Values estimated by a neural network for possibly hypothetical materials (not calculations)

* monoclinic GaYLaN₃ [C2/c]: ML-HSE estimated band gap 2.81 eV
* a-Al₂O₃ with a largely disordered PtTi overlayer: ML-r²SCAN (remark: a learned potential made the glass) unrelaxed work of separation 3.52 J/m²
* (101̄) monoclinic ScIn₂N₃ surface [Cm]: ML-r²SCAN surface energy 1.41 J/m²
* SeBi [Fm-3m]: ML-r²SCAN resistivity at 300 K 24.8 μΩ cm
* Au on GaN(000-1): ML-r2SCAN with HSE06 band edges (remark: this method failed a lab check) electron barrier 2.06 eV
* Zr₀.₅₅Hf₀.₃Pb₀.₁₅O₁.₈₅ glass: ML-r2SCAN+rVV10 (remark: a learned potential made the glass) Young's modulus 115 GPa
* tetragonal Pt₁₂InMg₂Tm₃ [I4/mcm]: ML-r²SCAN (remark: 4f levels left out) estimated band gap 0.00 eV
* GaN covered by a-Be₀.₉Ti₀.₁O₁.₁: ML-r2SCAN with hybrid band edges (remark: a learned potential made the glass; this method failed a lab check) electron barrier 2.03 eV
* silicon aluminum boron oxynitride glass (Al/(Si+Al+B) = 0.23, B/(Si+Al+B) = 0.23, N/(N+O) = 0.05): ML-r2SCAN+rVV10 (remark: a learned potential made the glass) density 2.27 g/cm³
* Bi2Te [Pnma]: ML-GGA-PBEsol formation energy -0.07 eV per atom
* monoclinic Ga₂Cu₂SeS₃ [C2], substitutional Mg impurity at the Cu site (Mg_Cu): ML-DD-RSH-CAM (remark: further charges may be stable) transition level above valence band (+1/0) 2.47 eV
* monoclinic P₂O₅ [P2/m]: ML-r2SCAN+rVV10 shear modulus 34.5 GPa
* Zr₀.₃₈Ta₀.₃₈Ti₀.₂₄O₂.₁₉ glass: ML-r2SCAN+rVV10 (remark: a learned potential made the glass) density 6.17 g/cm³
* bilayer FeC₂N₂S₂: ML-r2SCAN+rVV10 (remark: this method failed a lab check) work of separation 0.217 J/m²
* orthorhombic NbLaSrBaO₆ [P222]: ML-r²SCAN estimated band gap 3.71 eV
* Cd3K2ThO6 [C2]: ML-r²SCAN mean electron effective mass 0.39 electron masses
* orthorhombic NbCd₂Li₃O₆ [Fddd]: an ML model of a calculation of effective masses (r2SCAN on HSE06's structure, without spin-orbit coupling) mean hole mass 1.85 mₑ
* Sr4TeS3 [R-3m], O on S's site: ML-HSE (remark: further charges may be stable) transition level above valence band (+1/0) 0.01 eV
* cubic GaSb (110)/monoclinic ZnAs₂ (100) stack: ML-r2SCAN+rVV10 (remark: this method failed a lab check) work of separation 0.57 J/m²
* (100) tetragonal AgGeTeSe surface [P4mm]: ML-r²SCAN surface energy 0.26 J/m²
* litharge-type SnO (001)/Al₃Sc (111) interface: ML-r2SCAN+rVV10 with HSE06 band edges electron barrier -0.26 eV
* hexagonal AlN (101̄0)/cubic Si (111) stack, fit 2: ML-r2SCAN+rVV10 with HSE06 band edges valence offset (film less substrate) -2.75 eV
* Mg2Ge2As3N [C2], at 300 K: ML-r²SCAN isotopically pure lattice thermal conductivity 12.8 W/(m K)
* NaLiSe [P-31m], interstitial Se: ML-r2SCAN+rVV10 with HSE06 band edges (remark: further charges may be stable) transition level above valence band (0/-1) 2.58 eV
* orthorhombic perovskite-type NaTaO₃ (010)/Ni (001) interface: ML-r2SCAN+rVV10 with HSE06 band edges electron barrier 0.43 eV
* amorphous Ge55Zn34Ca11 oxide: ML-r2SCAN+rVV10 (remark: a learned potential made the glass) formation energy -1.86 eV/atom
* ZnAc₂S₄ homobilayer (parent space group 186): ML-r2SCAN+rVV10 (remark: this method failed a lab check) work of separation 0.389 J/m²
* (110) cubic LaRhSr₆ surface [Fm3̄m]: ML-r²SCAN work function 2.54 eV
* cubic Nb [Im3̄m], Ga at infinite dilution: ML-r²SCAN heat of solution from its element -0.79 eV
* rhombohedral AlSmBa₃Se₆ [R3̄c]: ML-r2SCAN and r2SCAN+rVV10 static dielectric constant 14.2
* CdS/Al0.4375Ga0.5625As on InP(110): ML-HSE06 with spin–orbit coupling (remark: this method failed a lab check) electron barrier from the first layer into the second 0.51 eV
* rhombohedral CsRbI₂ [R3̄m]: ML-HSE estimated band gap 4.92 eV